Estimates for ideal, clean interfaces

Compound	Method	Remark	Work of separation [J/m²]
Fm-3m Ar(111) on P-3m1 BaMg2P2(0001)	ML-predicted r2SCAN+rVV10	-	0.12
Fd-3m TiW(100) [bcc (100)] on Fm-3m ThSe(100)	ML-predicted r2SCAN+rVV10	-	2.03
R32 Ni₃Se₂ (101̄1) deposited on F4̄3m VFeSb (100)	ML-predicted r2SCAN+rVV10	this method failed a lab check: work of separation	2.35
P6₃/mmc Os (0001) deposited on I4/mcm Ni₂B (110)	ML-predicted r2SCAN+rVV10	-	4.81
Fd-3m LuRh2(110) on P-4m2 HgCdTe2(100) [zincblende (110)]	ML-predicted r2SCAN+rVV10	this method failed a lab check: work of separation	2.11
Fd3̄m LiGa (111) deposited on R3̄ SbI₃ (0001)	ML-predicted r2SCAN+rVV10	this method failed a lab check: work of separation	0.57
Pm3̄m TmTl (110) deposited on F4̄3m HfPdSn (100)	ML-predicted r2SCAN+rVV10	this method failed a lab check: work of separation	2.24
P63/mmc Sr(10-10) on Fm-3m DyH2(111)	ML-predicted r2SCAN+rVV10	-	0.82
P6̄m2 LiPd (0001) deposited on P3̄1m PbSb₂O₆ (101̄1)	ML-predicted r2SCAN+rVV10	this method failed a lab check: work of separation	3.48
Pm3̄m YZn (111) deposited on P6₃/mmc Mg (0001)	ML-predicted r2SCAN+rVV10	-	2.03
P3̄m1 Ba₃MgNb₂O₉ (112̄0) deposited on Pm3̄m UO₃ (110)	ML-predicted r2SCAN+rVV10	-	1.66
P6₃/mmc Ti₃Al (101̄0) deposited on F4̄3m InAs (110)	ML-predicted r2SCAN+rVV10	this method failed a lab check: work of separation	2.34
P63/mmc Os(0001) on P63/mmc BaNiO3(11-20)	ML-predicted r2SCAN+rVV10	this method failed a lab check: work of separation	1.98
P6₃/mmc Ti₂AlC (0001) deposited on Fm3̄m HgF₂ (111)	ML-predicted r2SCAN+rVV10	this method failed a lab check: work of separation	5.4
interface between Pb (111) and Ta-terminated TaB₂ (0001) (aluminium diboride type)	ML-predicted r2SCAN+rVV10	this method has passed no lab check, and failed one on pairs that react	2.61
Fm-3m MnS(100) on Fm-3m NaCl(100)	ML-predicted r2SCAN+rVV10	-	0.34
Im3̄m Na (110) deposited on P6/mmm SrAg₅ (112̄1)	ML-predicted r2SCAN+rVV10	-	1.05
I4/mmm Y2BiO2(001) on P-4m2 Si3Ge(110) [diamond structure (100)]	ML-predicted r2SCAN+rVV10	this method failed a lab check: work of separation	2.49
R-3m RbTmO2(0001) on Pbam Pb3O4(110)	ML-predicted r2SCAN+rVV10	-	0.65
P3̄m1 La₂O₂S (0001) deposited on Fm3̄m LiI (111)	ML-predicted r2SCAN+rVV10	-	0.95
P3̄m1 La₂O₂S (0001) deposited on P3̄m1 Ge₂Sb₂Te₅ (0001)	ML-predicted r2SCAN+rVV10	-	0.44
P4/nmm LaOBr(001) on P4mm BaTiO3(110)	ML-predicted r2SCAN+rVV10	-	0.37
Pnma ZrPtGe (001) deposited on P3̄m1 HfTe₂ (0001)	ML-predicted r2SCAN+rVV10	-	1.06
I41/amd Mo2N(101) on I4/mmm Pt2Si(100)	ML-predicted r2SCAN+rVV10	-	4.34